Estimates for ideal, clean interfaces

| formula | functional | remark | work of separation [J m-2] |
|---|---|---|---|
| P-62m Pd2Si(10-10) on Pna21 MgGeN2(100) | surrogate r2SCAN+rVV10 | this method failed a lab check: work of separation | 2.43 |
| BaAg2(011)/Ba2ZnN2(110) junction | surrogate r2SCAN+rVV10 | this method failed a lab check: work of separation | 0.75 |
| HfN(001) (rock salt type)/Pt(001) interface | surrogate r2SCAN+rVV10 | this method has passed no lab check, and failed one on pairs that react | 4.62 |
| Ru(10-11)/NbGa3(101) junction | surrogate r2SCAN+rVV10 | - | 4.52 |
| MgAl2O4(110)/SrF2(110) junction | surrogate r2SCAN+rVV10 | - | 1.09 |
| MgAl2C2(10-11)/trigonal Pr2O3(0001) junction | surrogate r2SCAN+rVV10 | - | 1.36 |
| Ti3AlC2(0001)/Cu3PSe4(110) junction | surrogate r2SCAN+rVV10 | this method failed a lab check: work of separation | 3.36 |
| Ti2AlN(10-10)/NbC(100) junction | surrogate r2SCAN+rVV10 | - | 1.72 |
| Fm-3m La(100) on Fd-3m C(110) | surrogate r2SCAN+rVV10 | this method failed a lab check: work of separation | 4.03 |
| V2AlC(0001)/Hf3Si2(100) junction | surrogate r2SCAN+rVV10 | - | 4.16 |
| NdMg2(111)/FeNi(001) junction | surrogate r2SCAN+rVV10 | - | 2.95 |
| Zr2Se(100)/HfH2(101) junction | surrogate r2SCAN+rVV10 | - | 1.78 |